Formula, Symmetry, Case, Functional, Remark, Result
ordered MgCu₂Si₀.₅Sn₀.₅Se₂.₅S₁.₅, Pm, -, ML-r²SCAN, -, shear modulus G 25.2 GPa
Ga-terminated Ti₂GaC(0001)/Rh(111) interface, -, -, ML-r2SCAN+rVV10, this method failed a lab check, ideal work of separation 4.53 J/m²
K₃NaIrO₆, R-3c, -, ML-HSE06, -, high-frequency relative permittivity 4.37
CsYTe2, P63/mmc, "(10-10) surface, from the bulk band edges", ML-HSE06, -, VBM depth below vacuum 4.31 eV
IrPS, P213, (110) surface, ML-r²SCAN, -, VBM depth below vacuum 5.24 eV
P42/mnm TiO2(110) on P-62m CaP(10-10), -, -, ML-r2SCAN+rVV10 with HSE06 band edges, -, VBM of the film relative to the substrate -2.85 eV
Zn₂Zr₃Nb₂N₄, R-3m, (10-11) face, an ML model of the study of adsorption in HSE06+D4 (starting from r2SCAN+rVV10's structures), -, adsorption energy of sulfur from HSE06 with the D4 dispersion correction -3.04 eV
Ru₂Si in contact with β-Ga₂O₃(100), -, -, ML-r2SCAN with HSE06 band edges, this method failed a lab check, n-SBH 0.42 eV
TlGaAl2As4, P-421m, temperature: 300, ML-r2SCAN+rVV10, -, "average lattice thermal conductivity κL at 300 K without isotope scattering (Boltzmann transport equation, r2SCAN) 12.7 W/m-K"
Cu₃Si/HfO₂ gate stack, -, -, ML-r²SCAN, a learned potential made the glass; this method failed a lab check, effective work function of the metal on the dielectric 4.07 eV
LuHf3PaRh5, P4mm, -, ML-r²SCAN, -, predicted energy band gap 0.00 eV
Rh4Zr3Te4, P-43m, -, ML-r²SCAN, -, average electron effective mass 0.94 m0
YRh₂B₂, I4/mmm, "B_Rh–Rh_B double antisite, charge: 0", ML-r²SCAN, -, ΔE for site exchange of a nearby atom pair 3.32 eV
Pb(111) on TiSi(210) (FeB structure), -, -, ML-r2SCAN+rVV10, this method failed a lab check, ideal work of separation 1.23 J/m²
GaAl₄BiSn₄, R3m, (11-20) face, ML-r2SCAN+rVV10, -, γ_surf 0.76 J/m²
In0.3125Ga0.6875Sb/In0.125Al0.6875Ga0.1875Sb on In0.5Ga0.5Sb(110), -, -, ML-HSE06 with spin–orbit coupling, this method failed a lab check, CBM of the second layer relative to the first layer 0.74 eV
Fm-3m LaTe(100) on P4/nmm Ba2OTe(001), -, -, ML-r2SCAN+rVV10, this method failed a lab check, ideal work of separation 0.47 J/m²
ZnBe₃Se₄, P-43m, iron-for-zinc substitution, ML-HSE06, further charges may be stable, ε(+/0) − Ev 0.47 eV
Cu₂Al₆O₅(BO₃)₄, Cm, -, ML-HSE06, -, predicted energy band gap 3.72 eV
Ti7TaO8, Fm-3m, "neutral Ti vacancy, Ti-rich", ML-r²SCAN, -, E_f 0.39 eV
BaW16O42(P2O7)2, C2/m, -, ML-HSE06, -, predicted energy band gap 0.00 eV
Tl₂FeVF₆, I4/mmm, -, ML-r2SCAN+U, -, hole effective mass 24.8 m0
BeHgSn2As4, I-4, Li on Be's site, ML-r2SCAN+rVV10 with HSE06 band edges, further charges may be stable, ε(0/-) − Ev 0.02 eV
junction between BaₓSr₁₋ₓZrO₃ (x = 0.5) and BaₓSr₁₋ₓTiO₃ (x = 0.5) on a (001) LaAl₀.₇₅Lu₀.₂₅O₃ substrate, -, -, an ML model of a dielectric-dependent hybrid with spin–orbit coupling, this method failed a lab check, VBM of the first layer relative to the second layer -0.65 eV
K₁₀Zn₅Ge₅Te₁₂O₈, P-1, temperature: 300, ML-r2SCAN+rVV10, -, "average lattice thermal conductivity κL at 300 K without isotope scattering (Boltzmann transport equation, r2SCAN) 0.49 W/m-K"
35.8Al₂O₃-30.8La₂O₃-33.3HfO₂ glass (mol%), -, -, ML-r2SCAN+rVV10, a learned potential made the glass, mass density ρm 5.83 g/cm3
junction between InP and HgₓCd₁₋ₓS (x = 0.5) on a (110) InP substrate, -, -, ML-HSE06 with spin–orbit coupling, this method failed a lab check, CBM of the second layer relative to the first layer -0.66 eV
La(BF₄)₃, Fm-3m, -, ML-r²SCAN, -, average electron effective mass 48 m0
Sn₂(BF₄)F₃, Pnma, -, ML-DD-RSH-CAM with spin-orbit coupling, -, predicted energy band gap 7.34 eV
Sc2ZrCo2, C2/c, (010) surface, ML-r²SCAN, -, electron work function 3.36 eV
junction between In₀.₆₂₅Ga₀.₃₇₅As₀.₅₆₂₅Sb₀.₄₃₇₅ and InAs on a (001) AlSb substrate, -, -, ML-HSE06 with spin–orbit coupling, this method failed a lab check, CBM of the second layer relative to the first layer -0.25 eV
Sc₂Pt₃Ag₃, P6₃/mmc, (10-18) face, ML-r²SCAN, -, γ_surf 1.35 J/m²